Estimates, from a fitted model

Columns: ML-estimated elastic constant C44 [GPa]; ML-estimated Debye temperature [K]
Ir0.65Cr0.35O2 = 117 490
lead tetraiodide (PbI4) = 6.7 97
Lu2AsO4 = 40.2 330
ordered Cs0.5Rb0.5I = 4.68 120
Al0.04B1.93Ti = 256 1200
NaCdF3 = 17.9 330
scandium monoxide (ScO) = 102 670
ordered Li1.5Cs0.5CrS4 = 9.1 230
Ga0.92Au0.08 = 31.6 250
NaIn4IO9 = 45.6 350
ScSbXe3F12 = 8.4 180
Ge(WO4)2 = 38.6 340
Zr0.7Hf0.3C0.94 = 169 650
Ge2C (P63/mmc, hexagonal) = 63 480
Re0.51Os0.49 = 221 440
Mn0.9Al1.1 = 84 510
BaFeSe0.786O1.834 (Pm-3m, cubic) = 37.4 290
fluorine (F) = 1.66 160
SrICl = 13.3 180
YbNb0.2As0.8O4 = 62 420
ZrIn = 70 310
Tl3Cd3S2F17 = 9.0 170
barium bromochloride (BaBrCl) = 13.6 200
SrLiF3 = 50 470
Li2MnSi = 39.0 440
In2RuS5 = 30.6 260
AgDySe2 = 24.9 200
Nb0.78Mo0.22 = 29.7 290
ZnSn = 15.0 200
Fe0.59Mn0.41 = 140 430
Mo3Ge6.23Te0.77 = 99 410
Ni3.04Al0.044Ga0.836P0.08 = 113 420